Learned estimates of DFT results for known or invented materials:

Pnma GdGaO3(001) on I-42d CuInSe2(110)
functional: ML-r2SCAN+rVV10 with HSE06 band edges
remark: 4f levels left out
valence-band offset (GdGaO3 minus CuInSe2): -2.5 eV